Surrogate-model predictions

HfO2 (space group Pca21), interstitial nitrogen beside an extra, interstitial beryllium atom | surrogate HSE06 (remark: shallow levels aren't counted) | transition level above valence band (+4/+3) 1.47 eV
alpha-quartz GeO<sub>2</sub> (space group P3<sub>1</sub>21), vanadium interstitial adjacent to aluminum at the germanium position | surrogate HSE06 | binding energy of the complex (n-type limit, E<sub>F</sub> = E<sub>c</sub>, positive means attraction) 0.12 eV